Properties predicted by machine learning for materials that may not exist:

Calculations on orthorhombic CuInHfS3 [C2221] with ML-r²SCAN yield a formation energy of -1.08 eV/atom.

With ML-r2SCAN+rVV10, we obtain for one mercury and one indium atom with their lattice sites swapped in monoclinic Hg2InBi5 [Cm] (charge: 0) an energy to exchange two nearby atoms of -0.06 eV.

With ML-r²SCAN, we obtain for Ba2Mg3Ge4 [C2/m] a phonon-limited resistivity at 300 K of 88 μΩ cm.

Calculations on a (210) slab of tetragonal SrScFeO4 [P4122] with ML-r2SCAN+U yield a surface energy of 1.19 J/m2.

With ML-r2SCAN with HSE06 band edges, we obtain for TiNi2Ga in contact with H-terminated diamond(001) (remark: this method failed a lab check) an electron barrier of 4.91 eV.

With ML-r2SCAN+rVV10, we obtain for amorphous Si79H21 at 1.919 g/cm³ (remark: a learned potential made the glass) a Young's modulus of 72 GPa.

Calculations on Ba4Mg8Cu2Rh [Cmme] with ML-r2SCAN, quasi-harmonic to first order yield a mean linear thermal expansion at 300 K by r2SCAN of 18.6 10⁻⁶/K.

Calculations on orthorhombic K2Rb2MgP8 [Fddd] with ML-HSE yield an estimated band gap of 2.27 eV.

Calculations on cubic La2NiRh3Sn4 [Im-3m] with ML-r²SCAN yield a plasma frequency of 3.70 eV.

Calculations on a substitutional Mn impurity at the Ni site in rhombohedral NiGa32As32 [R3m] with ML-r2SCAN with HSE06 band edges (remark: further charges may be stable) yield a transition level above valence band (+1/0) of 0.46 eV.

With ML-r2SCAN+rVV10, we obtain for HgAu7SiSb7F48 [P1] a shear modulus of 6.5 GPa.

Calculations on triclinic RhIrSb2Se2 [P-1] with ML-r2SCAN+rVV10 yield a mean lattice thermal conductivity with one isotope of each element at 300 K by the Boltzmann equation in r2SCAN of 14.5 W/(m K).

Calculations on a (011) slab of orthorhombic Co4Ni5Zn [Cmmm] with ML-r²SCAN yield a work function of 4.58 eV.

Calculations on the 4H-SiC–Zr0.7Tm0.3O1.85 interface with ML-r2SCAN with hybrid band edges (remark: a learned potential made the glass; this method failed a lab check; 4f levels left out) yield an electron barrier of 0.33 eV.

With ML-r2SCAN+rVV10, we obtain for rhombohedral Zr3In4 [R-3] a bulk modulus of 96 GPa.

Calculations on the In0.1875Ga0.8125P/GaAs0.6875Sb0.3125 interface, strained to In0.125Al0.875As (001) with ML-HSE06 with spin–orbit coupling (remark: this method failed a lab check) yield an electron barrier from the first layer into the second of -0.13 eV.